Q: What does ML-r²SCAN+U and HSE06 give for Li2CuNbSe2S2 (space group Cmm2)?
A: The electronic polarisability is 24.7 Å³ per formula unit.